| compound | symmetry | theory | result |
|---|---|---|---|
| PdCaSi2 | Immm | ML-r2SCAN | plasma frequency 3.84 eV |
| Ni3MnTa7CS20 | P3m1 | ML-r²SCAN+rVV10 | plasma frequency 1.16 eV |
| RuCu2Zr5La2Se2 | P-62m | ML-r2SCAN | plasma frequency 2.64 eV |
| Mn4Cu3S8 | Cm | ML-r2SCAN | unscreened plasma frequency ω_p from the r²SCAN functional 1.73 eV |
| Ta4BeSi2NiC2 | P4/mbm | ML-r2SCAN | plasma frequency 2.82 eV |
| Ag2Pd3Sn | Cmmm | ML-r2SCAN | plasma frequency 5.65 eV |
| AuGa4Th2Ge3 | P-4m2 | ML-r2SCAN | plasma frequency 4.06 eV |
| IrFeSb4 | P2/m | ML-r2SCAN | plasma frequency 2.30 eV |
| Fe2Sr | Fd-3m | ML-r2SCAN | plasma frequency 3.24 eV |
| CoPTe | Pmn21 | ML-r2SCAN | plasma frequency 1.44 eV |
| Ti2SbBi | P6_3/mmc | ML-r2SCAN | unscreened plasma frequency ω_p from the r²SCAN functional 1.93 eV |
| Ca3Y2Ir2 | C2/m | ML-r2SCAN | plasma frequency 2.41 eV |
| Pt4Ru18Co3Mn3Mg2 | Pmm2 | ML-r2SCAN | plasma frequency 2.85 eV |
| Sr3In12SnGe3Pt3 | P-31m | ML-r2SCAN | plasma frequency 3.40 eV |
| ZnPd7As2 | P-4 | ML-r2SCAN | plasma frequency 3.62 eV |
| Ga2AlY | Cmmm | ML-r2SCAN | plasma frequency 5.09 eV |
| ZrRh2Ca | P6_3/mmc | ML-r2SCAN | plasma frequency 3.65 eV |
| GaCoSm | Pnma | ML-r2SCAN | plasma frequency 1.93 eV |
| IrCo8Al7ZrLa7 | P31m | ML-r2SCAN | plasma frequency 1.79 eV |
| MgTi2In2 | P4/mbm | ML-r2SCAN | plasma frequency 1.50 eV |
| Pd2Pt2Ba | P4/nmm | ML-r2SCAN | plasma frequency 3.34 eV |
| Au5PdCa6 | Cmmm | ML-r2SCAN | plasma frequency 6.03 eV |
| AlIn8 | I4/mmm | ML-r2SCAN | plasma frequency 9.03 eV |
| Sn2Ag2Hf7 | Imm2 | ML-r2SCAN | plasma frequency 2.83 eV |
| Sn3Ca5 | P-3m1 | ML-r2SCAN | plasma frequency 1.22 eV |
| Pt3Se2 | P-3m1 | ML-r²SCAN+rVV10, from the Fermi surface | average plasma frequency 4.93 eV |
| CdAu5P | P4/mmm | ML-r2SCAN | plasma frequency 6.44 eV |
| Sc7Si7Pd2Rh4 | P4/mmm | ML-r2SCAN | plasma frequency 2.65 eV |
| Sn3Na | Pm-3m | ML-r2SCAN | plasma frequency 7.89 eV |
| RhLa3Si2 | Pnma | ML-r2SCAN | plasma frequency 1.17 eV |
| La2Pd3Ga6 | P-62m | ML-r2SCAN | plasma frequency 3.68 eV |
| AlOs2Si | Fm-3m | ML-r2SCAN | plasma frequency 7.37 eV |